Estimated by a model fitted to DFT

[estimated HSE06] MgO (Fm-3m, #225), lithium–phosphorus defect pair (LiMg–PO): binding energy (positive if they attract) (Li_Mg(+1) + P_O(+5) → Li_Mg–P_O(+6)) = 3.36 eV